Estimates for ideal, clean interfaces

| crystal | theory | remark | work of separation W_sep [J/m2] |
|---|---|---|---|
| YZn(100) (Pm-3m) grown on W(100) (Im-3m) | surrogate r2SCAN+rVV10 | - | 4 |
| Cr2AlC(0001) (P6_3/mmc) grown on BaTiF6(11-20) (R-3m) | surrogate r2SCAN+rVV10 | this method failed a lab check: work of separation | 0.8 |